Estimated by a model fitted to DFT

We ran estimated r²SCAN+rVV10 on the titanium silicon carbide (0001) (P63/mmc)/bismuth disulfide (110) (C2/m) interface (remark: this method failed a lab check: work of separation) and found that its work of separation is 4.25 J/m^2.
We ran estimated r²SCAN+rVV10 on the titanium aluminide (101) (P4/mmm)/calcium hexafluoroplatinate (01-12) (R-3) interface (remark: this method failed a lab check: work of separation) and found that its work of separation is 3.91 J/m^2.
When the Pd7Se2(001) (P21/c)/titanium dioxide (100) (P42/mnm) interface is calculated with estimated r²SCAN+rVV10 (remark: this method failed a lab check: work of separation), the work of separation is 0.7 J/m^2.
We ran estimated r²SCAN+rVV10 on the PtSn2(110) (Fm-3m)/RbSmS2(10-14) (R-3m) interface (remark: this method failed a lab check: work of separation) and found that its work of separation is 0.56 J/m^2.